Properties predicted by machine learning for known or invented materials (not simulated directly)

Compound	Symmetry	System	Method	Defect formation energy [eV]
tetragonal SrRh$_{2}$Sb$_{2}$	P4/nmm	neutral point defect V$_{Rh}$, Rh-rich	ML-r2SCAN	0.7